Calculated results with some random noise added

HfO2 (Pca21), C on O's site next to Ta on Hf's site by approximate hybrid DFT (HSE06) (remark: some electrons of C_O–Ta_Hf(-5) may be the host's own; C_O–Ta_Hf(-5) may not be converged; some electrons of Ta_Hf(-3) may be the host's own) -> binding energy (positive if they attract) (C_O(-2) + Ta_Hf(-3) → C_O–Ta_Hf(-5)) -0.19 eV
alpha-Al2O3 (R-3c), Hf on Al's site next to Zr on Al's site by approximate hybrid DFT (HSE06) -> binding energy (positive if they attract) (Hf_Al(+1) + Zr_Al(0) → Hf_Al–Zr_Al(+1)) 0.5 eV
β-Si3N4, Si-vacancy pair (Si_N–V_N) by approximate hybrid DFT (HSE06) -> binding energy (positive if they attract) (Si_N(+2) + v_N(+1) → Si_N–v_N(+3)) -0.12 eV
bixbyite In2O3 (Ia-3), F on O's site next to N on O's site by approximate hybrid DFT (HSE06) -> binding energy (positive if they attract) (F_O(+1) + N_O(0) → F_O–N_O(+1)) -0.31 eV